# Predictions of a model fitted to DFT for known or invented materials

Formula  Symmetry  Theory  Effective hole mass for density of states calculations [m_e]
BaZn₂F₆  P3̄1m, no. 162  ML-r²SCAN  15.2